# Predictions of a model fitted to DFT for materials that may not exist

ML-r²SCAN gives the (104) facet of FeRh<sub>3</sub>Al<sub>4</sub> (space group P4/mmm, #123) a work function Φ of 4.8 eV.
ML-r²SCAN gives LiBaAsO4 (space group Pnma) (remark: without LO-TO splitting) a highest optical phonon frequency at Γ of 872 cm⁻¹.
ML-r²SCAN predicts that Sr<sub>7</sub>AlZn<sub>7</sub>Cu<sub>14</sub>Ir<sub>2</sub> (space group Pmmn, #59) has a G of 26 GPa.
ML-r²SCAN gives SrNiH<sub>3</sub> (space group Pm-3m, #221) a bulk modulus B<sub>0</sub> of 86 GPa.
ML-r²SCAN gives Al and N on each other's sites in zinc-blende AlN (charge: 0) an antisite pair formation energy (nearby sites) of 14.4 eV.
ML-r²SCAN predicts that ErSiO (space group R-3m) has an effective mass (holes) of 0.6 m_e.
ML-HSE06+SOC gives the junction between Ga<sub>0.125</sub>In<sub>0.875</sub>As and AlP<sub>0.8125</sub>As<sub>0.1875</sub> (substrate: GaP(001)) (remark: this method failed a lab check) a conduction band lineup (AlAs<sub>0.1875</sub>P<sub>0.8125</sub> measured from In<sub>0.875</sub>Ga<sub>0.125</sub>As) of 0.3 eV.
ML-r²SCAN gives Mg<sub>3</sub>CaO<sub>4</sub> (space group P4<sub>2</sub>/nmc, #137) (temperature: 300) an average lattice thermal conductivity κ<sub>L</sub> at 300 K without isotope scattering (Boltzmann transport equation, r2SCAN) of 15 W/m·K.